{"compound": "FrNaHgO₂", "space_group": "P6₃mc", "method": "ML-HSE06", "predicted min. direct gap [eV]": 3.48}
{"compound": "samarium borate", "space_group": "Pnma", "method": "ML-r2SCAN", "remark": "4f levels left out", "predicted min. direct gap [eV]": 5.44}
{"compound": "Bi16H14BrNO", "space_group": "P21/m", "method": "ML-r2SCAN+rVV10", "predicted min. direct gap [eV]": 0.64}
{"compound": "In₂S₂", "space_group": "R3", "method": "ML-r2SCAN+rVV10", "predicted min. direct gap [eV]": 1.68}
{"compound": "RuGe₂Se₆", "space_group": "P4₂/mnm", "method": "ML-r2SCAN+U", "predicted min. direct gap [eV]": 0.60}
{"compound": "NaBe₂SbBr₈", "space_group": "R-3", "method": "ML-HSE06", "predicted min. direct gap [eV]": 3.77}
{"compound": "SnP₁₆Pd₄Cl₃F₄₈", "space_group": "C2/m", "method": "ML-HSE06", "predicted min. direct gap [eV]": 0.91}
{"compound": "TaPCl₁₀", "space_group": "P-1", "method": "ML-HSE06", "predicted min. direct gap [eV]": 3.92}